Surrogate-model predictions

{"formula": "bcc niobium (110)/1T-PdTe2 (0001)", "xc": "estimated r2SCAN+rVV10", "work of separation [J/m²]": 2.5}
{"formula": "orthorhombic zirconium digermanide (010)/hexagonal yttrium diboride (11-20)", "xc": "estimated r2SCAN+rVV10", "work of separation [J/m²]": 2.9}
{"formula": "hexagonal hafnium (10-10)/hexagonal LaZn5 (11-21)", "xc": "estimated r2SCAN+rVV10", "work of separation [J/m²]": 3.1}
{"formula": "L21 Co2FeAl (110)/cubic yttrium dititanate (110)", "xc": "estimated r2SCAN+rVV10", "remark": "this method failed a lab check: work of separation", "work of separation [J/m²]": 1.1}
{"formula": "I4mm BaSrTi2O6(100) [perovskite (110)] on Pnma CaSnO3(001)", "xc": "estimated r2SCAN+rVV10", "work of separation [J/m²]": 2.8}
{"formula": "orthorhombic Fe3Al2Si4 (010)/orthorhombic FeAl6 (100)", "xc": "estimated r2SCAN+rVV10", "work of separation [J/m²]": 2.9}
{"formula": "tetragonal Pd4Se (100)/cubic TiW (111) [bcc (111)]", "xc": "estimated r2SCAN+rVV10", "work of separation [J/m²]": 5.5}
{"formula": "hcp erbium (10-10)/ilmenite-type calcium stannate (01-12)", "xc": "estimated r2SCAN+rVV10", "remark": "this method failed a lab check: work of separation", "work of separation [J/m²]": 3.1}
{"formula": "hexagonal strontium (10-10)/cubic scandium monosulfide (100)", "xc": "estimated r2SCAN+rVV10", "work of separation [J/m²]": 0.9}
{"formula": "L12 NbIr3 (110)/monoclinic Cu2SiSe3 (010)", "xc": "estimated r2SCAN+rVV10", "remark": "this method failed a lab check: work of separation", "work of separation [J/m²]": 3.2}
{"formula": "rock-salt magnesium oxide (100)/rhombohedral NaHoS2 (0001)", "xc": "estimated r2SCAN+rVV10", "work of separation [J/m²]": 0.4}
{"formula": "β-W (110)/tetragonal InGaAs2 (100) [zincblende (110)]", "xc": "estimated r2SCAN+rVV10", "remark": "this method failed a lab check: work of separation", "work of separation [J/m²]": 2.9}